TaGa₂ (P6₂22)
functional: ML-DFT-r2SCAN
energy of formation: -0.17 eV/atom

Hf₂Sc₆In₈SnRh₃ (Pmma), (001) slab
functional: an ML model of the study of adsorption in HSE06+D4 (starting from r2SCAN's structures)
adsorption energy of H by HSE06+D4: -0.35 eV

FeCo₂ZnC (P4/mmm)
functional: ML-DFT-PBEsol
phonon-limited resistivity at 300 K: 42.0 μΩ cm

ErPt2 on GaP(001)
functional: ML-DFT-r2SCAN
interface energy: 0.44 J/m²